Surrogate-model predictions

Fm-3m Ag(100) on Fm-3m HfC(100) was studied in ML-estimated r2SCAN+rVV10, where its work of separation equals 1.66 J/m².

Immm V3B4(001) on F-43m ZnTe(110) was studied in ML-estimated r2SCAN+rVV10 (remark: this method failed a lab check: work of separation), where its work of separation equals 2.08 J/m².

Within ML-estimated r2SCAN+rVV10, F-43m CdTe(110) on P63/mmc MoSe2(0001) is found to have a work of separation of 0.22 J/m².

Within ML-estimated r2SCAN+rVV10, a SnO (001)/cubic CuI (100) stack is found to have a work of separation of 0.35 J/m².

a WB (001)/Mg3NF3 (100) stack was studied in ML-estimated r2SCAN+rVV10 (remark: this method failed a lab check: work of separation), where its work of separation equals 1.13 J/m².

Fm-3m DyH2(111) on P42/mnm CoF2(100) was studied in ML-estimated r2SCAN+rVV10 (remark: this method failed a lab check: work of separation), where its work of separation equals 2.06 J/m².

Within ML-estimated r2SCAN+rVV10, a CoGa3 (001)/LiF (100) stack (remark: this method failed a lab check: work of separation) is found to have a work of separation of 0.39 J/m².

a Ni (111)/HfH2 (101) stack was studied in ML-estimated r2SCAN+rVV10, where its work of separation equals 3.57 J/m².